Machine-learning estimates, not calculations

ML-r2SCAN+rVV10 gives SrMg2As2(10-11) deposited on GeS(100) a work per unit area to separate the interface into two free surfaces of 0.5 J m-2. ML-r2SCAN+rVV10 predicts that I4/mcm V5Si3(100) on I4/mcm Mo5Si3(100) has a work per unit area to separate the interface into two free surfaces of 5.9 J m-2. ML-r2SCAN+rVV10 gives Na(110) deposited on Ge2As2Te5(0001) (remark: this method failed a lab check: work of separation) a work per unit area to separate the interface into two free surfaces of 1.3 J m-2. ML-r2SCAN+rVV10 predicts that TaNi3(001) deposited on BiOI(001) (remark: this method failed a lab check: work of separation) has a work per unit area to separate the interface into two free surfaces of 0.8 J m-2. ML-r2SCAN+rVV10 gives Imma BaAg2(011) on Fm-3m PbSe(100) (remark: this method failed a lab check: work of separation) a work per unit area to separate the interface into two free surfaces of 0.8 J m-2. ML-r2SCAN+rVV10 gives Tl(0001) deposited on PtSn(10-10) a work per unit area to separate the interface into two free surfaces of 1.3 J m-2. ML-r2SCAN+rVV10 gives Ta(110) deposited on BaF2(111) (remark: this method failed a lab check: a work of adhesion's change between two substrates) a reversible work per unit area to separate the interface into two free surfaces of 0.8 J m-2. ML-r2SCAN+rVV10 gives Pm-3m ThRh3(100) on Pnma SrSnO3(010) (remark: this method failed a lab check: work of separation) a work per unit area to separate the interface into two free surfaces of 3.5 J m-2. ML-r2SCAN+rVV10 gives Sr2SnS4(010) deposited on orthorhombic BaTiO3(010) a work per unit area to separate the interface into two free surfaces of 1.1 J m-2. ML-r2SCAN+rVV10 gives ZrSi(010) deposited on Hf2Te(001) a work per unit area to separate the interface into two free surfaces of 1.6 J m-2. ML-r2SCAN+rVV10 predicts that Ni3Sn4(100) deposited on Co2B(101) has a work per unit area to separate the interface into two free surfaces of 3.6 J m-2. ML-r2SCAN+rVV10 predicts that VRh3(100) deposited on La2O2Te(102) (remark: this method failed a lab check: work of separation) has a work per unit area to separate the interface into two free surfaces of 1.4 J m-2. ML-r2SCAN+rVV10 predicts that Ni(001) on BeAl2O4(100) (olivine structure) (remark: this method failed a lab check: a work of adhesion's change between two substrates) has a reversible work per unit area to separate the interface into two free surfaces of 1.9 J m-2. ML-r2SCAN+rVV10 predicts that NiAs(10-11) deposited on MoP2(010) has a work per unit area to separate the interface into two free surfaces of 2 J m-2. ML-r2SCAN+rVV10 gives Pt(001) deposited on corundum-type In2O3(11−20) (remark: this method failed a lab check: a work of adhesion's change between two substrates) a reversible work per unit area to separate the interface into two free surfaces of 1.7 J m-2. ML-r2SCAN+rVV10 gives P63/mmc C(0001) on I4/mmm BaO2(110) (remark: this method failed a lab check: work of separation) a work per unit area to separate the interface into two free surfaces of 0.4 J m-2. ML-r2SCAN+rVV10 gives V2GaC(0001) deposited on MgB7(001) (remark: this method failed a lab check: work of separation) a work per unit area to separate the interface into two free surfaces of 3.9 J m-2. ML-r2SCAN+rVV10 predicts that MgIn2S4(100) deposited on Ag2ZnSnS4(001) has a work per unit area to separate the interface into two free surfaces of 0.5 J m-2. ML-r2SCAN+rVV10 gives YSi(111) deposited on InGa3N4(010) [wurtzite (11-20)] (remark: this method failed a lab check: work of separation) a work per unit area to separate the interface into two free surfaces of 1.9 J m-2. ML-r2SCAN+rVV10 predicts that Im-3m W(100) on R32 Ni3Se2(10-11) has a work per unit area to separate the interface into two free surfaces of 3.2 J m-2. ML-r2SCAN+rVV10 gives Be(0001) on Al-ended Ti2AlC(0001) (211 MAX structure) (remark: this method has passed no lab check, and failed one on pairs that react) a reversible work per unit area to separate the interface into two free surfaces of 2.5 J m-2. ML-r2SCAN+rVV10 predicts that TiSi(210) deposited on TaC(100) has a work per unit area to separate the interface into two free surfaces of 1.9 J m-2. ML-r2SCAN+rVV10 predicts that Fm-3m Au(100) on P-43n Ag3PO4(100) (remark: this method failed a lab check: work of separation) has a work per unit area to separate the interface into two free surfaces of 1.4 J m-2. ML-r2SCAN+rVV10 gives Fm-3m Co2MnSi(111) on P4/mmm FePd(001) a work per unit area to separate the interface into two free surfaces of 5 J m-2. ML-r2SCAN+rVV10 predicts that SrPd2(110) deposited on NaLuS2(10-14) (remark: this method failed a lab check: work of separation) has a work per unit area to separate the interface into two free surfaces of 1.4 J m-2. ML-r2SCAN+rVV10 predicts that Co2FeAl(110) deposited on Tb(10-10) has a work per unit area to separate the interface into two free surfaces of 3.4 J m-2. ML-r2SCAN+rVV10 gives F-43m ScNiSb(110) on R-3 Ba2BiSbO6(11-20) a work per unit area to separate the interface into two free surfaces of 2 J m-2. ML-r2SCAN+rVV10 predicts that ThTe(110) deposited on Ti2N(110) has a work per unit area to separate the interface into two free surfaces of 2.4 J m-2. ML-r2SCAN+rVV10 predicts that CoSi(100) deposited on NdS(100) has a work per unit area to separate the interface into two free surfaces of 2 J m-2. ML-r2SCAN+rVV10 gives Er(0001) deposited on Ir4Si5(001) a work per unit area to separate the interface into two free surfaces of 4.2 J m-2. ML-r2SCAN+rVV10 gives P41212 SiO2(001) on Pnma Sr2Ge(100) a work per unit area to separate the interface into two free surfaces of 2.6 J m-2. ML-r2SCAN+rVV10 gives Bi2TeO5(100) deposited on NdScO3(100) a work per unit area to separate the interface into two free surfaces of 1.2 J m-2.